# Machine-learning estimates (not calculations)

Compound & Functional & Remark & Result \\
\hline
C2/c LiTa3O8(110) on Pnma Ca2Ge(001) & ML-r2SCAN+rVV10 with HSE06 band edges & - & conduction-band offset (LiTa3O8 minus Ca2Ge) -0.43 eV \\
Pm-3m CsBr(110) on P212121 BaSiO3(001) & ML-r2SCAN+rVV10 with HSE06 band edges & - & conduction-band offset (CsBr minus BaSiO3) -0.53 eV \\
MgF2(100)/Rb2PtCl6(100) interface, lattice match 2 & ML-r2SCAN+rVV10 with HSE06 band edges & - & conduction-band offset (MgF2 minus Rb2PtCl6) 2.12 eV \\
Cmc21 SrBi2Ta2O9(100) on I4/mmm KAgO(110) & ML-r2SCAN+rVV10 with HSE06 band edges & - & conduction-band offset (SrBi2Ta2O9 minus KAgO) -0.38 eV \\
InAs(110)/CaMoO4(001) interface & ML-r2SCAN+rVV10 with HSE06 band edges & - & conduction-band offset (InAs minus CaMoO4) -0.90 eV \\
Ge4As2Te7(0001)/Sr2B2O5(001) interface & ML-r2SCAN+rVV10 with HSE06 band edges & - & conduction-band offset (Ge4As2Te7 minus Sr2B2O5) -3.85 eV \\
RuP2(001)/hexagonal BN(0001) interface & ML-r2SCAN+rVV10 with HSE06 band edges & - & conduction-band offset (RuP2 minus BN) -2.73 eV \\
MgAl2Se4(0001)/InP(100) interface, lattice match 2 & ML-r2SCAN+rVV10 with HSE06 band edges & - & conduction-band offset (MgAl2Se4 minus InP) -0.19 eV \\
GeAsSe(001)/AlInAs2(100) [zincblende (110)] interface, lattice match 2 & ML-r2SCAN+rVV10 with HSE06 band edges & - & conduction-band offset (GeAsSe minus AlInAs2) 0.02 eV \\
AgCl(100)/BaAgP(0001) interface & ML-r2SCAN+rVV10 with HSE06 band edges & - & conduction-band offset (AgCl minus BaAgP) -0.63 eV \\
P63mc AlN(10-10) on P63mc CdS(10-10) & ML-r2SCAN+rVV10 with HSE06 band edges & - & conduction-band offset (AlN minus CdS) 2.69 eV \\
Ca2Ge(011)/Mg2Sn(110) interface & ML-r2SCAN+rVV10 with HSE06 band edges & - & conduction-band offset (Ca2Ge minus Mg2Sn) 0.43 eV \\
AgCu2PS4(110)/MoO3(100) interface & ML-r2SCAN+rVV10 with HSE06 band edges & - & conduction-band offset (AgCu2PS4 minus MoO3) 1.64 eV \\
CdTe(110)/La2GeI2(0001) interface & ML-r2SCAN+rVV10 with HSE06 band edges & - & conduction-band offset (CdTe minus La2GeI2) 0.41 eV \\
MgRh2O4(111)/SiS2(100) interface & ML-r2SCAN+rVV10 with HSE06 band edges & - & conduction-band offset (MgRh2O4 minus SiS2) 0.93 eV \\
AlInP2(100) [zincblende (110)]/cubic HfO2(111) interface & ML-r2SCAN+rVV10 with HSE06 band edges & - & conduction-band offset (AlInP2 minus HfO2) -0.30 eV \\
NdBO3(100)/Si2N2O(010) interface & ML-r2SCAN+rVV10 with HSE06 band edges & 4f levels left out & conduction-band offset (NdBO3 minus Si2N2O) -1.45 eV \\
BaF2(111)/Sb2S3(100) interface & ML-r2SCAN+rVV10 with HSE06 band edges & - & conduction-band offset (BaF2 minus Sb2S3) 3.39 eV \\
BiOI(001)/BaAgSb(0001) interface & ML-r2SCAN+rVV10 with HSE06 band edges & - & conduction-band offset (BiOI minus BaAgSb) -1.34 eV \\
Mg2NF(001)/Bi2O2Te(112) interface & ML-r2SCAN+rVV10 with HSE06 band edges & - & conduction-band offset (Mg2NF minus Bi2O2Te) 2.47 eV \\
K2MgH4(001)/TbVO4(110) interface & ML-r2SCAN+rVV10 with HSE06 band edges & 4f levels left out & conduction-band offset (K2MgH4 minus TbVO4) 3.45 eV \\
ThO2(111)/MoO3(100) interface & ML-r2SCAN+rVV10 with HSE06 band edges & - & conduction-band offset (ThO2 minus MoO3) 4.89 eV \\
Bi2O2Te(112)/AlAs(110) interface & ML-r2SCAN+rVV10 with HSE06 band edges & - & conduction-band offset (Bi2O2Te minus AlAs) -1.45 eV \\
LiRhO2(0001)/PbClF(001) interface & ML-r2SCAN+rVV10 with HSE06 band edges & - & conduction-band offset (LiRhO2 minus PbClF) 2.42 eV \\